Surrogate-model predictions for possibly hypothetical materials.

Calculations on Ga2Te2S (Cc) (at 300 K) with ML-r2SCAN+rVV10 yield a thermal diffusivity due to phonons of 2.26 mm²/s.

With ML-r²SCAN, we obtain for ZnLiPS (C2/m) (at 300 K) a thermal diffusivity due to phonons of 2.13 mm²/s.

With ML-r2SCAN+U, we obtain for MnGePtO₆ (P4₂nm) (evaluated at temperature T = 300 K) a thermal diffusivity due to phonons of 9.2 mm²/s.

Calculations on Ba2Be2Sb3 (C2/m) (at 300 K) with ML-r2SCAN+rVV10 yield a thermal diffusivity due to phonons of 2.14 mm²/s.

With ML-r²SCAN, we obtain for Ga₂SiTe (I4̄2d) (evaluated at temperature T = 300 K) a thermal diffusivity due to phonons of 8.2 mm²/s.

Calculations on YKP₂S₆ (P1̄) (evaluated at temperature T = 300 K) with ML-r2SCAN+rVV10 yield a thermal diffusivity due to phonons of 0.55 mm²/s.

Calculations on MnSrNa₃Ge₆N₁₁ (R3̄) (evaluated at temperature T = 300 K) with ML-r²SCAN yield a thermal diffusivity due to phonons of 2.07 mm²/s.

Calculations on Mo₂MgO₄ (P4̄) (evaluated at temperature T = 300 K) with ML-r2SCAN+U yield a thermal diffusivity due to phonons of 5.4 mm²/s.